{"formula": "NaLiO₂", "sg": "Cmme, No. 67", "xc": "ML-hybrid DFT (HSE06)", "optical permittivity ε_opt": 2.47}
{"formula": "non-crystalline B₁₀Fe₄₇Nb₂₂Si₂₁", "xc": "ML-DFT (r2SCAN)", "remark": "a learned potential made the glass", "per-atom formation energy [eV/atom]": -0.13}
{"formula": "Zn₀.₅₅W₀.₂₃Sr₀.₂₂O₁.₄₆ glass", "xc": "ML-DFT (r2SCAN)", "remark": "a learned potential made the glass", "ε(0)": 12.9}
{"formula": "Be₃MoN₄", "sg": "P4/nmm, No. 129", "xc": "ML-HSE06 with spin-orbit coupling where it matters, averaged at 300 K, over all directions", "⟨m_h*⟩ (HSE06) [m_0]": 0.76}
{"formula": "(110) Ag₂MgIn₂S₅ surface", "sg": "I-42d, No. 122", "xc": "ML-DFT (r2SCAN)", "IP [eV]": 6.11}
{"formula": "(10-11) GdFe₃CoB surface", "sg": "P6/mmm, No. 191", "xc": "ML-DFT (r2SCAN)", "surface energy γ [J m-2]": 2.14}
{"formula": "TiN(001) on SiC(10−10) (4H structure)", "xc": "ML-r²SCAN+rVV10", "remark": "this method failed a lab check", "W_sep [J m-2]": 2.06}
{"formula": "Si₀.₁₂₅Ge₀.₈₇₅/In₀.₈₁₂₅Al₀.₁₈₇₅As heterostructure (substrate: Ge(110))", "xc": "ML-HSE06 + SOC", "remark": "this method failed a lab check", "CBO (second layer relative to the first layer) [eV]": -0.27}
{"formula": "F-43m GaN(100) on R3m InSe(0001)", "xc": "ML-r²SCAN+rVV10", "remark": "this method failed a lab check", "W_sep [J m-2]": 0.95}
{"formula": "(03-32) Zn₄Sb₂Se₄O₃ surface", "sg": "P321, No. 150", "case": "from the bulk band edges", "xc": "ML-DFT (r2SCAN)", "IP [eV]": 5.60}
{"formula": "ZnIn₂GeAsN₅", "sg": "I-4, No. 82", "case": "vacancy on the N sublattice", "xc": "ML-hybrid DFT (HSE06)", "remark": "further charges may be stable", "(0/1-) charge transition level above the VBM [eV]": 1.53}
{"formula": "Ge₅Hf₃₁Te₆₄ glass", "xc": "ML-r²SCAN with HSE06's shift", "remark": "a learned potential made the glass; this method failed a lab check", "estimated band gap energy by the Tauc method [eV]": 1.40}